Approximate values from a learned model for known or invented materials

When orthorhombic LiMoSiO4 [Pnma] is calculated with ML-r2SCAN+U, the predicted min. direct gap is 3.80 eV.
We ran ML-DFT (r2SCAN) on monoclinic CsH3SeSO8 [C2/m] and found that its predicted min. direct gap is 5.07 eV.
We ran ML-hybrid DFT (HSE06) on cubic LaLu3S6 [Ia-3] and found that its predicted min. direct gap is 3.05 eV.
When monoclinic Cs2TlYF6 [P21/c] is calculated with ML-r2SCAN+rVV10, the predicted min. direct gap is 5.32 eV.
When BaZn2(BO3)2 [P-3] is calculated with ML-r2SCAN+rVV10, the predicted min. direct gap is 4.02 eV.
When hexagonal RbNbO3 [P63mc] is calculated with ML-hybrid DFT (HSE06), the predicted min. direct gap is 4.33 eV.
When SnGeSe2 [Fd-3m] is calculated with ML-r2SCAN+rVV10, the predicted min. direct gap is 0.32 eV.
We ran ML-HSE06+D3 on orthorhombic YSbSe3 [Cmc21] and found that its predicted min. direct gap is 1.68 eV.
When tetragonal Mg3Sn2GeO9 [P4/ncc] is calculated with ML-r2SCAN+U, the predicted min. direct gap is 2.95 eV.
We ran ML-DFT (r2SCAN) on rhombohedral K2Au3S2I [R-3m] and found that its predicted min. direct gap is 2.32 eV.
When monoclinic FrFe2Br6 [C2] is calculated with ML-r2SCAN+U+rVV10, the predicted min. direct gap is 1.42 eV.
When rhombohedral SrLa2SnO6 [R-3] is calculated with ML-DFT (r2SCAN), the predicted min. direct gap is 4.75 eV.
We ran ML-DFT (r2SCAN) on orthorhombic BeCO3 [Cmcm] and found that its predicted min. direct gap is 5.67 eV.
We ran ML-hybrid DFT (HSE06) on triclinic Cu2H16C19N9O8 [P-1] and found that its predicted min. direct gap is 3.57 eV.
When trigonal KRhAuO6 [P312] is calculated with ML-hybrid DFT (HSE06), the predicted min. direct gap is 1.28 eV.
We ran ML-r2SCAN+U+rVV10 on monoclinic Ti2Fe2Sn2As3P3O24 [C2/c] and found that its predicted min. direct gap is 1.81 eV.